# Neural-network predictions for real and hypothetical materials

1. Ca3Al4Sn2 (P-62m): ML-r2SCAN energy of formation -0.41 eV/atom
2. Cu3NiCr2Ti3 (I4mm): ML-r2SCAN phonon-limited resistivity at 300 K 34.8 μΩ cm